These calculated values have been blurred a little, so none is exact

Formula & Space group & Case & Functional & Remark & Result \\
\hline
GaN (gallium(III) nitride) & - & complex formed by gallium-site cadmium and gallium-site cadmium & approximate HSE & - & (+/0) charge transition level above the VBM -0.08 eV \\
zinc-blende SiGe & - & complex formed by silicon-site gallium and germanium-site boron, long-range-ordered alloy & approximate HSE & - & pairing energy (neutral defects, positive if bound) -0.23 eV \\
BN & F-43m & interstitial H next to interstitial H & approximate HSE & - & pairing energy (neutral defects, positive if bound) 3.24 eV \\
monoclinic hafnium dioxide & P2$_1$/c, no. 14 & nitrogen at an interstitial site & approximate HSE & N_i can rearrange into a lower defect & (2+/+) charge transition level above the VBM 1.25 eV \\
La$_2$O$_3$ (lanthanum(III) oxide) & P$\bar{3}$m1, no. 164 & potassium diffusing interstitially, hexagonal, singly positive & approximate HSE & - & ΔE$_m$ for migration in the (0 0 1) plane 0.71 eV \\
CaF2 & Fm-3m & Ga migration by the interstitial mechanism, fluorite-type, charge +3 & approximate r²SCAN & r2SCAN's barrier changed by -0.60 eV from the smaller supercell to the larger, so it may not be converged in the cell's size & E$_{mig}$ for 3D diffusion 1.64 eV \\
HfZrO$_4$ (hafnium zirconate) & Pc, no. 7 & complex formed by zirconium-site yttrium and hafnium-site tungsten, long-range-ordered alloy & approximate HSE & some electrons of W_Hf–Y_Zr(-7) may be the host's own; W_Hf–Y_Zr(-7) may not be converged; some electrons of W_Hf(-6) may be the host's own; W_Hf(-6) may not be converged; the host may rearrange around W_Hf(-6) & pairing energy (n-type limit, E$_F$ = E$_c$, positive if bound) -0.24 eV \\
α-Al2O3 & R-3c & Mg on Al's site next to Si on Al's site & approximate HSE & - & (+/0) charge transition level above the VBM 0.56 eV \\
bixbyite In2O3 & Ia-3 & Mo on In's site next to interstitial O & approximate HSE & - & pairing energy (Mo$_\text{In}^{•}$ + O$_\text{i}^{×}$ -> (Mo$_\text{In}$–O$_\text{i}$)$^{•}$, positive if bound) 2.48 eV \\
rhombohedral LaAlO3 & R-3c & Sr on La's site next to a vacancy of O & approximate HSE & - & pairing energy (neutral defects, positive if bound) 4.02 eV \\
2H-molybdenum(IV) sulfide & P6$_3$/mmc, no. 194 & sulfur–molybdenum divacancy & approximate HSE & - & pairing energy (p-type limit, E$_F$ = E$_v$, positive if bound) 2.49 eV \\
GeO2 & P3121 & Be migration by the interstitial mechanism, α-quartz, charge +2 & approximate r²SCAN & - & ΔE$_m$ ([0 0 1] direction) 0.55 eV \\
β-gallia & C2/m, no. 12 & complex formed by the gallium vacancy and oxygen-site fluorine & approximate HSE & v_Ga can rearrange into a lower defect & pairing energy (neutral defects, positive if bound) 4.19 eV \\
Rh (metallic rhodium) & - & vacancy-mediated rhenium diffusion on the rhodium sublattice & approximate r²SCAN & - & E$_{mig}$ for 3D diffusion 2.5 eV \\
cubic Y2O3 & Ia-3 & Zr on Y's site next to interstitial H & approximate HSE & - & pairing energy (Zr$_\text{Y}^{•}$ + H$_\text{i}$′ -> (Zr$_\text{Y}$–H$_\text{i}$)$^{×}$, positive if bound) 0.49 eV \\
monoclinic zirconium oxide & P2$_1$/c, no. 14 & complex formed by zirconium-site scandium and zirconium-site calcium & approximate HSE & - & pairing energy (Ca$_\text{Zr}$′′ + Sc$_\text{Zr}$′ -> (Ca$_\text{Zr}$–Sc$_\text{Zr}$)′′′, positive if bound) -0.34 eV \\
quartz (silicon dioxide) & P3$_2$21, no. 154 & complex formed by oxygen-site sulfur and silicon-site carbon & approximate HSE & C_Si–S_O can rearrange into a lower defect & pairing energy (C$_\text{Si}^{×}$ + S$_\text{O}^{•}$ -> (C$_\text{Si}$–S$_\text{O}$)$^{•}$, positive if bound) 1.22 eV \\
Ge (germanium) & - & complex formed by sulfur at a substitutional site and aluminum at a substitutional site & approximate HSE & - & pairing energy (Al$_\text{Ge}$′ + S$_\text{Ge}^{×}$ -> (Al$_\text{Ge}$–S$_\text{Ge}$)′, positive if bound) 1.1 eV \\
TiO2 & I41/amd & Ta migration by the interstitial mechanism, anatase, charge +5 & approximate r²SCAN & In r2SCAN a form with the displaced host atom further from the guest, or the host further rearranged, lies up to 0.3 eV below the lowest compact form & E$_{mig}$ for 3D diffusion 1.88 eV \\
cubic BAs & F-43m & Be on B's site next to Si on As's site & approximate HSE & - & pairing energy (Be$_\text{B}$′ + Si$_\text{As}$′ + 2 h⁺ -> (Be$_\text{B}$–Si$_\text{As}$)$^{×}$, positive if bound) 0.3 eV \\
GaSb (gallium(III) antimonide) & - & vacancy-mediated silicon diffusion on the gallium sublattice, doubly negative & approximate r²SCAN & - & E$_{mig}$ for 3D diffusion 2.28 eV \\
NiSi & Pnma & Ti migration by the vacancy mechanism, orthorhombic, on Ni's site, paired with a vacancy of Ni & approximate r²SCAN & The lowest form has the vacancy as far from the guest as the definition allows, so they may repel, and be kept together only by the definition & ΔE$_m$ ([0 1 0] direction) 2.03 eV \\
ZnO (zinc(II) oxide) & - & potassium diffusing interstitially, singly positive & approximate HSE & - & ΔE$_m$ for migration in the (0 0 1) plane 0.79 eV \\
rutile SnO2 & P42/mnm & Ga on Sn's site next to Zn on Sn's site & approximate HSE & the host may rearrange around Ga_Sn–Zn_Sn(0) & pairing energy (neutral defects, positive if bound) 1.01 eV \\
cubic scandium(III) oxide & - & complex formed by the scandium vacancy and oxygen-site fluorine & approximate HSE & the host may rearrange around F_O–v_Sc(+2); the host may rearrange around v_Sc(+1) & pairing energy (F$_\text{O}^{•}$ + V$_\text{Sc}^{•}$ -> (F$_\text{O}$–V$_\text{Sc}$)$^{••}$, positive if bound) 0.81 eV \\
HfSiO$_4$ (hafnium orthosilicate) & I4$_1$/amd, no. 141 & complex formed by the oxygen vacancy and hafnium-site yttrium & approximate HSE & - & pairing energy (Y$_\text{Hf}$′ + V$_\text{O}$′ -> (Y$_\text{Hf}$–V$_\text{O}$)′′, positive if bound) -1.02 eV \\
MgO (magnesia) & - & complex formed by the magnesium vacancy and magnesium-site gallium & approximate HSE & - & (−/3−) charge transition level above the VBM 6.61 eV \\
Si (elemental silicon) & - & complex formed by antimony at a substitutional site and arsenic at a substitutional site & approximate HSE & - & pairing energy (n-type limit, E$_F$ = E$_c$, positive if bound) 0.16 eV \\
CdTe (cadmium(II) telluride) & - & complex formed by tellurium-site arsenic and tellurium-site arsenic & approximate HSE & a lower state of As_Te–As_Te(+1) may be missing & (2+/+) charge transition level below the CBM 1.41 eV \\
ceria (cerium(IV) oxide) & - & cerium-site scandium & approximate HSE & the host may rearrange around Sc_Ce(+1); the host may rearrange around Sc_Ce(+2) & (2+/+) charge transition level above the VBM 0.35 eV \\
AlN (aluminium nitride) & - & complex formed by aluminum-site germanium and aluminum-site gallium & approximate HSE & - & pairing energy (Ga$_\text{Al}^{×}$ + Ge$_\text{Al}$′ -> (Ga$_\text{Al}$–Ge$_\text{Al}$)′, positive if bound) 0.14 eV \\
4H-carborundum & - & complex formed by the carbon vacancy and silicon-site arsenic & approximate HSE & at or just beyond a band edge in HSE06 & (−/2−) charge transition level above the VBM 3.18 eV \\